Formula	Symmetry	System	Method	Remark	Result
glassy Te0.63Ga0.37	-	-	ML-r2SCAN+rVV10	a learned potential made the glass	Young modulus 28.2 GPa
Sm0.6Mg0.4O1.54N0.17/GaAs interface	-	-	ML-r2SCAN with hybrid band edges	a learned potential made the glass; this method failed a lab check; 4f levels left out	conduction band offset (insulator minus the semiconductor) 1.72 eV
orthorhombic LaRhZn	Cmcm, orthorhombic	-	ML-r2SCAN meta-GGA	-	G-modulus 26.7 GPa
orthorhombic SrScZn17	Cmm2, orthorhombic	Vac_Sc migration, path: the easiest	ML-r2SCAN on a learned potential's paths	-	migration barrier 2.51 eV
cubic Fe3Ni4In	Im-3m, cubic	-	ML-r2SCAN meta-GGA	-	formation enthalpy -0.02 eV atom⁻¹
InxAl1−xAs (x = 0.5625)–InxGa1−xAs (x = 0.125) heterointerface, coherently strained to (001)-oriented InP	-	-	ML-HSE06+SOC	this method failed a lab check	ΔEv (first layer relative to the second layer) -0.37 eV
tetragonal Sn2BiTe	I41/amd, tetragonal	-	ML-HSE06 hybrid DFT	-	predicted bandgap energy 0.00 eV
orthorhombic Ge3Pt3Se2S	Pmma, orthorhombic	-	ML-r2SCAN meta-GGA	-	compression modulus 131 GPa
Al2O3/Al3Zr interface, interfacial oxygen 2 nm⁻²	-	-	ML-r2SCAN meta-GGA	a learned potential made the glass; this method failed a lab check	EWF 3.75 eV
monoclinic SnMoO5	C2/m, monoclinic	-	ML-r2SCAN+rVV10	-	hole effective mass 2.67 m0
amorphous SiO2/HfO2 with an oxide layer of 75% Ti and 25% Ga	-	-	ML-r2SCAN meta-GGA	a learned potential made the glass; this method failed a lab check; the HfO2 is largely crystalline	change in threshold voltage -0.010 V
Sn dissolved in Al at 500 K	-	-	ML-r2SCAN meta-GGA	-	ΔG_seg (bulk → GB) -0.67 eV
cubic Mg2PdSn	F-43m, cubic	neutral palladium vacancy defect, Pd-rich	ML-r2SCAN meta-GGA	-	formation enthalpy 1.25 eV
orthorhombic YTlGe	Cmcm, orthorhombic	-	ML-r2SCAN+rVV10	-	formation enthalpy -0.58 eV atom⁻¹
monoclinic Ca(OSnN)2	C2/c, monoclinic	interstitial nitrogen	ML-HSE06 hybrid DFT	further charges may be stable	trap level Et − Ev (0/-) 2.19 eV
Ge18H19C4N4Cl	P-1	-	ML-r2SCAN+rVV10	-	predicted bandgap energy 1.97 eV
orthorhombic calcium orthovanadate	Fddd, orthorhombic	-	ML-r2SCAN meta-GGA	-	predicted bandgap energy 3.78 eV
PbSnO3–KTaO3 heterointerface, coherently strained to (001)-oriented PbSnO3	-	-	an ML model of a dielectric-dependent hybrid+SOC	this method failed a lab check	ΔEv (first layer relative to the second layer) 0.49 eV
tetragonal TiNbCuReNi	P4/nmm, tetragonal	-	ML-r2SCAN meta-GGA	-	G-modulus 83 GPa
Mg4Ta6GeC8	P2/m	(101) surface	ML-r2SCAN meta-GGA	-	surface energy σ 1.45 J m⁻²
YLuO3–SrZrO3 heterointerface, coherently strained to (001)-oriented SrTiO3	-	-	an ML model of a dielectric-dependent hybrid+SOC	this method failed a lab check	ΔEc (second layer relative to the first layer) -1.49 eV
rhombohedral Sc2TeS2	R-3m, rhombohedral	antimony substituting for scandium, in the growth that favours it most	ML-r2SCAN with HSE06 band edges	further charges may be stable	defect formation energy at mid-gap 0.80 eV
monoclinic GaAlTeSe2	Cc, monoclinic	at 300 K	ML-r2SCAN+rVV10	-	lattice thermal conductivity κl in the absence of isotopic disorder 5.0 W m-1 K-1
triclinic Mg2WS3	P-1, triclinic	-	ML-r2SCAN meta-GGA	without LO-TO splitting	top zone-centre optical mode 394 1/cm